Provenance: each value below was estimated by a machine-learned model emulating the named method, and none was calculated or measured. Some random noise has been added.

Density functional theory with ML-estimated r²SCAN+rVV10 puts the relaxed interfacial work of separation for NiAl(110) in contact with Ni2Si(210) (Co2Si type) across an interface containing 9.7e14 atoms/cm² of boron (remark: this method has passed no lab check, and failed one on pairs that react) at 2.9 J/m².
The relaxed work of separation (impurity left on the energetically preferred surface) obtained with ML-estimated r2SCAN for an interface holding 9.0 atoms/nm² of titanium between Mo(110) and La2SiO5(-101) (X1 oxyorthosilicate type) (remark: not checked against measurements) is 1.42 J/m².
Here the interface segregation energy for the sulfur-on-Si substitution at the buried interface of alpha-FeSi2-covered SiGe(001) (remark: an idealized interface) is given by ML-estimated r2SCAN as -1.76 eV.
The predicted energy of segregation (dopant at the optimal interface site minus dopant in the semiconductor) for an extra tungsten atom between lattice sites placed at the Ga (α-gallium)-on-Si(110) interface (remark: an idealized interface), using ML-estimated r2SCAN, is -2.4 eV.
The dopant segregation energy for indium on a host lattice site at an interface site in the Ti3Sb (relaxed from COD 1531827)/SiGe(001) stack (remark: an idealized interface), according to ML-estimated r2SCAN, is about -0.78 eV.
According to ML-estimated r²SCAN+rVV10, the work of separation after relaxation for the interface between Cr(110) and VC(001) (rock salt type) containing carbon at 3/4 monolayer coverage (remark: this method has passed no lab check, and failed one on pairs that react) equals about 1.8 J/m².
The ML-estimated r²SCAN+rVV10 number for the relaxed adhesion energy (work per area to split the interface, minimized over which surface keeps the impurity) of a layer of W(110) on a substrate of SiO2(101) (α-cristobalite structure) with 13.5 atoms of hydrogen per square nanometre sandwiched between them (remark: this method failed a lab check: a work of adhesion's change between two substrates) is about 0.31 J/m².
The predicted energy of segregation (dopant at the optimal interface site minus dopant in the semiconductor) for a substitutional phosphorus atom at the junction of Y3Si5 (AlB2 type with ordered vacancies) and Ge(001) (remark: an idealized interface), using ML-estimated r2SCAN, is -1.6 eV.
For F on Ge's site next to interstitial Na in zinc-blende SiGe (F-43m, an ordered alloy), we find the ML-estimated HSE06 pair binding energy (isolated defects minus complex) for neutral pair from neutral constituents to be 1.6 eV.
In the case of the complex formed by a palladium interstitial and a copper interstitial in wurtzite zinc oxide, the binding energy (positive if they attract) (between neutral defects) from ML-estimated HSE06 is 1.6 eV.
According to ML-estimated r²SCAN+rVV10, the relaxed work of separation for an interface holding sulfur at 11.7 atoms per nm² between Ag(111) and C-terminated WC(0001) (tungsten carbide type) (remark: this method has passed no lab check, and failed one on pairs that react) equals 0.6 J/m².
The table lists the ML-estimated r²SCAN+rVV10 film-substrate work of separation (including relaxation, with the impurity remaining on the surface where it is more stable) for the Ta(110)-on-MoN(10-10) (δ-MoN type) interface carrying a sheet density of 6.2e14 oxygen atoms per cm² (remark: this method has passed no lab check, and failed one on pairs that react) as 2.2 J/m².
Estimated incremental interstitial binding energy for Si containing an extra manganese atom between lattice sites attached to the Al4V complex (remark: all defects neutral) (ML-estimated HSE06): about 2.9 eV.
The table lists the ML-estimated r2SCAN dopant segregation energy for one palladium atom in an interstitial position at the buried interface of Ca5Ge3-covered Si(001) (remark: an idealized interface) as -1.3 eV.
Based on ML-estimated HSE06, the binding energy (energy cost of separating the pair) for neutral pair from neutral constituents for a pair made of the Mn interstitial and N at a substitutional site in Si (silicon) is estimated at about 2.2 eV.
For reference, the ML-estimated HSE06 binding energy of the complex (isolated defects minus complex) for neutral defects for a Cr dopant on a Ge site paired with an O dopant on a Si site in zincblende GeSi (F-43m, No. 216, an ordered alloy) is 2.4 eV.
